Rough figures, taken from calculations and perturbed at random

When Si(i), q = 0 in HfO2 (polar orthorhombic) is calculated with approximate r2SCAN, the migration barrier (along [0 0 1]) is 1.36 eV.